melt-quenched amorphous ZrHfW (atomic ratio Zr:Hf:W = 74:23:3) by ML-r2SCAN meta-GGA (remark: a learned potential made the glass) -> density 8.4 g/cm3
Y5Al3NiRu8 in P4/nmm, one ruthenium and one aluminum atom with their lattice sites swapped, charge: 0 by ML-r2SCAN meta-GGA -> site-exchange energy for two neighboring atoms 1.0 eV
ZnO/Mg0.0625Cd0.125Zn0.8125O on Al0.5625Ga0.4375N(10−10) by ML-HSE06 with spin–orbit coupling (remark: this method failed a lab check) -> conduction band offset ΔE_c (positive if lower in ZnO) -0.2 eV
glassy Si14.8Al12.2Y10O63 by ML-HSE06 hybrid DFT (remark: a learned potential made the glass) -> predicted gap with tail states 5.7 eV
glassy GaSiSe (atomic ratio Ga:Si:Se = 37:11:52) by an ML model of a learned potential -> density 4.3 g/cm3
ZnMg2S3 in Fdd2, (010) facet by ML-RPBE -> OH adsorption energy using the revised PBE functional of Hammer, Hansen and Nørskov 1.0 eV
Zr3Tl4CrCu4S12 in C2, (310) facet by ML-r2SCAN meta-GGA -> γ_surf 0.3 J/m^2
BaHf0.25Ti0.75O3/SrSnO3 heterojunction grown on BaSnO3(001) by an ML model of a dielectric-dependent hybrid with spin–orbit coupling (remark: this method failed a lab check) -> conduction band offset ΔE_c (positive if lower in BaHf0.25Ti0.75O3) 0.0 eV